Crystal & Space group & Method & Estimated energy band gap [eV] \\
\hline
Rb2SnCl4F2 & C2/m & ML-HSE & 4.7 \\
Mg3MoO11Ta2 & P-1 & ML-DD-r2SCANH with spin-orbit coupling & 4.9 \\
C32H24N2O8Rh2 & C2/m & ML-HSE & 2.8 \\
Na2CoFeO6 & C2/m & ML-HSE & 0.2 \\
AgCr3Tl5 & Cmcm & ML-HSE & 0.0 \\
AgCdGaSe3 & C2221 & ML-HSE06+D3 & 1.4 \\
B3CuO20V4Zr8 & Cmc21 & ML-HSE & 1.6 \\
AlBiGaO6Y & P21 & ML-HSE & 4.7 \\